ML-RPBE predicts that the (001) surface of Ca2Cu6Sb (space group C2/m) has an adsorption energy of CO calculated with the RPBE functional of -0.74 eV.
ML-r²SCAN gives Ce5Cd5Cu3Pd2 (space group P-62m) a plasma frequency ωp of 2.46 eV.